* TaB2/AlGaN2(10-10) stack: ML-r²SCAN with HSE06 band edges (remark: this method failed a lab check) electron barrier height 1.49 eV
* YNi/AlN(10-10) stack: ML-r²SCAN with HSE06 band edges (remark: this method failed a lab check) electron barrier height 2.62 eV
* Sn on GaN(000-1): ML-r²SCAN with HSE06 band edges (remark: this method failed a lab check) electron barrier height 1.10 eV
* BeAu/AlGaN2(0001) stack: ML-r²SCAN with HSE06 band edges (remark: this method failed a lab check) electron barrier height 1.26 eV
* LaS/ZnO(000-1) stack: ML-r²SCAN with HSE06 band edges (remark: this method failed a lab check) electron barrier height 0.25 eV
* PdZn on ZnO(10-10): ML-r²SCAN with HSE06 band edges (remark: this method failed a lab check) electron barrier height 0.15 eV
* RhSn2/AlGaSb2(001) stack: ML-r²SCAN with HSE06 band edges (remark: this method failed a lab check) electron barrier height 0.47 eV
* Rh2Si/GaN(0001) stack: ML-r²SCAN with HSE06 band edges (remark: this method failed a lab check) electron barrier height 1.22 eV
* LaCu2/6H-SiC(0001) stack: ML-r²SCAN with HSE06 band edges (remark: this method failed a lab check) electron barrier height 1.00 eV
* TaCo3/InGaP2(110) stack: ML-r²SCAN with HSE06 band edges (remark: this method failed a lab check) electron barrier height 0.76 eV
* ErBi/GaAs(110) stack: ML-r²SCAN with HSE06 band edges (remark: this method failed a lab check; 4f levels left out) electron barrier height 0.57 eV
* CaSi2 on Ga2AsSb(001): ML-r²SCAN with HSE06 band edges (remark: this method failed a lab check) electron barrier height -0.10 eV
* Y2C on H-terminated diamond(001): ML-r²SCAN with HSE06 band edges (remark: this method failed a lab check) electron barrier height 3.53 eV
* Ta3B4/4H-SiC(000-1) stack: ML-r²SCAN with HSE06 band edges (remark: this method failed a lab check) electron barrier height 0.88 eV
* RhSn/AlGaAs2(001) stack: ML-r²SCAN with HSE06 band edges (remark: this method failed a lab check) electron barrier height 0.97 eV
* LaH2 on Ge(111): ML-r²SCAN with HSE06 band edges (remark: this method failed a lab check) electron barrier height 0.40 eV
* Sc2Pt/ZnO(0001) stack: ML-r²SCAN with HSE06 band edges (remark: this method failed a lab check) electron barrier height -0.40 eV
* TiCr2 on GaN(000-1): ML-r²SCAN with HSE06 band edges (remark: this method failed a lab check) electron barrier height 0.66 eV
* LaC2/Ga2AsSb(001) stack: ML-r²SCAN with HSE06 band edges (remark: this method failed a lab check) electron barrier height -0.14 eV
* HfC/ZnSe(110) stack: ML-r²SCAN with HSE06 band edges (remark: this method failed a lab check) electron barrier height 0.63 eV
* YGe/F-terminated diamond(001) stack: ML-r²SCAN with HSE06 band edges (remark: this method failed a lab check) electron barrier height 0.49 eV
* PdTe/4H-SiC(000-1) stack: ML-r²SCAN with HSE06 band edges (remark: this method failed a lab check) electron barrier height 1.63 eV
* Pd/Si(111) stack, with interfacial W: ML-r²SCAN with HSE06 band edges (remark: this method failed a lab check) electron barrier height 0.60 eV
* TaCr2/GaN(0001) stack: ML-r²SCAN with HSE06 band edges (remark: this method failed a lab check) electron barrier height 0.57 eV